Compound; Space group; Method; Estimated band gap [eV]
AlIrNiCa2; Imm2; ML-r²SCAN; 0.00
Mo2NbNa6CsN8; P3m1; ML-r²SCAN; 2.24
Al3Ta5; Cmmm; ML-r²SCAN; 0.00
AuCeTlSe3; Cmcm; ML-r2SCAN+rVV10; 0.62
Ca5Si2Ni2Sn2Ge; P4/nmm; ML-r²SCAN; 0.00
MoSrON2; Pca2_1; ML-r²SCAN; 1.34
AlCu11Sr; C2/m; ML-r²SCAN; 0.00
GaSr3Na3As4; I222; ML-r2SCAN+rVV10; 1.23
NbSrP3N6O2; Cm; ML-r²SCAN; 1.59
RaBe2Si2O7; Pmn21; ML-r²SCAN; 6.46
Mn8CaS16; P-3m1; ML-r2SCAN+rVV10; 0.00
Fe2PdZn3; P4mm; ML-r²SCAN; 0.00